C36H36Ti2O2Se2Sn (P1) by ML-r2SCAN+rVV10 => estimated band gap 2.3 eV
CdHg2Te2Se (Cmc21), H in an interstitial position (H(i)) by an ML model of the study of a defect (r2SCAN+rVV10, against HSE06's band edges) (remark: further charges may be stable) => defect's formation energy in mid-gap, under the growth that favours it 1.1 eV
ScNi5 on top of SiGe (100) by ML-r2SCAN with HSE06 band edges (remark: this method failed a lab check) => electron barrier 0.5 eV
Zn3Hf3C (Fd-3m) by ML-PBEsol => phonon-limited resistivity at 300 K 166 μΩ cm